| Crystal | Space group | Method | Electron Fröhlich parameter αe |
|---|---|---|---|
| Bi6MoH4C7O13 | P4/m | ML-r²SCAN | 3.15 |
| SnGeSi2 | I-42d | ML-r²SCAN | 0.0109 |